Crystal; Theory; Unrelaxed work of separation W_sep [J m-2]
Y(10-10)/single-layer BiOCl junction; ML-r2SCAN+rVV10; 5.31
Nb(110)/single-layer MoTe2 junction; ML-r2SCAN+rVV10; 1.54
TiSe2/single-layer WSi2N4 junction; ML-r2SCAN+rVV10; 0.29
monolayer PbI2 on HfSiS; ML-r2SCAN+rVV10; 0.23
Rh(111)/single-layer Sb2Te3 junction; ML-r2SCAN+rVV10; 2.00
TiTe2/single-layer BiOCl junction; ML-r2SCAN+rVV10; 0.22
Ti3C2Cl2/single-layer HfS2 junction; ML-r2SCAN+rVV10; 0.24
TaC(100)/single-layer MoS2 junction; ML-r2SCAN+rVV10; 0.79
monolayer GeSe on ZrN(100); ML-r2SCAN+rVV10; 1.27
Ag(100)/single-layer PtS2 junction; ML-r2SCAN+rVV10; 0.91
Re(0001)/single-layer PtSe2 junction; ML-r2SCAN+rVV10; 1.74
monolayer GaTe on Mg(10-10); ML-r2SCAN+rVV10; 0.32
CuZn(110)/single-layer GeS junction; ML-r2SCAN+rVV10; 0.93
NbN(100)/single-layer BiOBr junction; ML-r2SCAN+rVV10; 0.69
monolayer PdSe2 on In(001); ML-r2SCAN+rVV10; 0.68
monolayer SnSe on Pb(110); ML-r2SCAN+rVV10; 0.53
monolayer MoSSe (Se side down) on Ru(10-11); ML-r2SCAN+rVV10; 1.54
Pd(100)/single-layer Bi2Te3 junction; ML-r2SCAN+rVV10; 2.42
monolayer GeS on TiN(100); ML-r2SCAN+rVV10; 0.81
Ni(111)/single-layer arsenene junction; ML-r2SCAN+rVV10; 1.70
RuAl(110)/single-layer HfS2 junction; ML-r2SCAN+rVV10; 1.61
NbC(100)/single-layer ZrS2 junction; ML-r2SCAN+rVV10; 1.06
Zr(0001)/single-layer PtTe2 junction; ML-r2SCAN+rVV10; 2.17
Ru(10-11)/single-layer α-In2Se3 (tetrahedral In down) junction; ML-r2SCAN+rVV10; 4.20
NbSe2/single-layer phosphorene junction; ML-r2SCAN+rVV10; 0.31
Sn(100)/single-layer WSi2N4 junction; ML-r2SCAN+rVV10; 0.33
Rh(111)/single-layer Bi2Te3 junction; ML-r2SCAN+rVV10; 1.89
PdBi2/single-layer GaTe junction; ML-r2SCAN+rVV10; 0.27
Cu(110)/single-layer PdS2 junction; ML-r2SCAN+rVV10; 1.32
monolayer BiOCl on VTe2; ML-r2SCAN+rVV10; 0.22
HfSiS/single-layer MoTe2 junction; ML-r2SCAN+rVV10; 0.32